# ML estimates for materials that may not exist (not first-principles results)

an ML model of the study of adsorption in HSE06+D4 (starting from r²SCAN's structures) predicts that the (0001) facet of Y3PdZn2 (P-3m1, no. 164) has an adsorption energy of H by HSE06+D4 of -0.82 eV.